{"compound": "CdLu3As3Se", "space_group": "Pmn21", "system": "(100) surface", "method": "ML-r²SCAN", "E_surf [J/m²]": 0.7}